Machine-learning estimates, not calculations

crystal	functional	remark	work of separation [J/m²]
hexagonal Ti₂AlC (0001) with a monoclinic TaTe₂ (20-1) overlayer	estimated r2SCAN+rVV10	-	2.3
orthorhombic V₂MoO₈ (010) with a tetragonal Zr₅Te₄ (100) overlayer	estimated r2SCAN+rVV10	this method failed a lab check: work of separation	1.2